Surrogate-model predictions

We ran ML-estimated HSE06 on the W_Hf–Be_Hf pair in o-hafnium(IV) oxide [Pca21, #29] (remark: shallow levels aren't counted) and found that its trap level Et − Ev (3-/2-) is 5.1 eV. When the Co_i–C_Si pair in 4H-carborundum is calculated with ML-HSE06 (remark: shallow levels aren't counted), the trap level Et − Ev (+/2+) is 1.11 eV. When the Zr_Al–Fe_Al pair in theta-aluminum(III) oxide is calculated with ML-HSE06, the Eb (Fe_Al^{-} + Zr_Al^{0} ⇌ (Fe_Al–Zr_Al)^{-}, > 0 is attractive) is 0.69 eV.